Predictions of a model fitted to DFT for known or invented materials (not calculations).

Calculations on the (001) surface plane of ordered In<sub>0.25</sub>Ga<sub>1.75</sub>O<sub>5</sub> (Cm) with ML-r²SCAN+rVV10 yield a surface energy of 0.50 J/m².

With ML-r2SCAN, we obtain for Hf<sub>3</sub>Rh<sub>5</sub> on top of InGaP<sub>2</sub>(001) an interface energy of 0.51 J/m².